ML estimates for known or invented materials

[ML-r²SCAN+rVV10 with HSE06 band edges] 1L antimonene/AuAl₂ (111) (remark: this method failed a lab check): electron Schottky barrier = 0.73 eV
[ML-r²SCAN+rVV10 with HSE06 band edges] Rh(001) on PbF2(111) (fluorite structure): electron Schottky barrier = 2.75 eV
[ML-r2SCAN meta-GGA] crystalline Zr₃CrN₄ deposited on Al₂O₃ (remark: a learned potential made the glass; this method failed a lab check): metal gate effective work function = 3.22 eV
[ML-r²SCAN+rVV10 with HSE06 band edges] 1L ZrNCl/VSe₂ (remark: this method failed a lab check): electron Schottky barrier = 0.60 eV